Estimates from a network trained on simulations for known or invented materials:

With ML-DFT (r2SCAN), we obtain for cubic WTaO<sub>6</sub> (space group Fm-3m) a predicted band gap E<sub>g</sub> of 0.00 eV. With ML-DFT (r2SCAN), we obtain for tetragonal Fe<sub>4</sub>LaSi<sub>6</sub> (space group I-42m) a predicted band gap E<sub>g</sub> of 0.00 eV. With ML-r²SCAN+rVV10, we obtain for Ba5LaPd9 (space group P31m) a predicted band gap E<sub>g</sub> of 0.00 eV. Calculations on orthorhombic W<sub>5</sub>Ta<sub>6</sub>Ti (space group Amm2) with ML-DFT (r2SCAN) yield a predicted band gap E<sub>g</sub> of 0.00 eV. With ML-r²SCAN+rVV10, we obtain for rhombohedral BiYTe<sub>3</sub> (space group R-3) a predicted band gap E<sub>g</sub> of 1.47 eV. With ML-r²SCAN+U, we obtain for monoclinic Fe<sub>2</sub>MnBr<sub>8</sub> (space group C2/m) a predicted band gap E<sub>g</sub> of 1.66 eV. With ML-DFT (r2SCAN), we obtain for tetragonal W<sub>9</sub>Al<sub>10</sub>MnTa<sub>12</sub> (space group I-42m) a predicted band gap E<sub>g</sub> of 0.00 eV. Calculations on BaRhGe (space group P4/nmm) with ML-r²SCAN+rVV10 yield a predicted band gap E<sub>g</sub> of 0.00 eV. Calculations on monoclinic LaRb<sub>2</sub>KS<sub>3</sub> (space group P2<sub>1</sub>/m) with ML-r²SCAN+rVV10 yield a predicted band gap E<sub>g</sub> of 2.79 eV. Calculations on orthorhombic CuTa<sub>2</sub>Si<sub>4</sub> (space group Cmcm) with ML-DFT (r2SCAN) yield a predicted band gap E<sub>g</sub> of 0.00 eV. With ML-DFT (r2SCAN), we obtain for tetragonal Ru<sub>12</sub>SbGa<sub>3</sub> (space group P4/mmm) a predicted band gap E<sub>g</sub> of 0.00 eV. Calculations on trigonal Rh<sub>12</sub>Sc<sub>2</sub>Si<sub>7</sub> (space group P-3) with ML-DFT (r2SCAN) yield a predicted band gap E<sub>g</sub> of 0.00 eV. With ML-DFT (r2SCAN), we obtain for orthorhombic As<sub>2</sub>O<sub>5</sub> (space group Pba2) a predicted band gap E<sub>g</sub> of 2.23 eV. With ML-r²SCAN+rVV10, we obtain for cubic In<sub>4</sub>Au<sub>13</sub>Cs<sub>6</sub>Si<sub>4</sub>As<sub>13</sub> (space group F-43m) a predicted band gap E<sub>g</sub> of 0.15 eV. Calculations on tetragonal Ir<sub>3</sub>RhY<sub>2</sub>Ge<sub>4</sub> (space group P-4m2) with ML-DFT (r2SCAN) yield a predicted band gap E<sub>g</sub> of 0.00 eV. Calculations on orthorhombic Lu<sub>4</sub>RbS<sub>6</sub> (space group Cmcm) with ML-DFT (r2SCAN) yield a predicted band gap E<sub>g</sub> of 0.00 eV.